Estimates for ideal, clean interfaces

[ML-estimated r²SCAN+rVV10] film of Pnma CaSnO3(001) on Pnma Sr3SiO(100): interface separation energy = 1.6 J/m2
[ML-estimated r²SCAN+rVV10] Co(0001)/Na2O(111) stack (remark: this method failed a lab check: a work of adhesion's change between two substrates): work of interfacial separation per unit area = 0.6 J/m2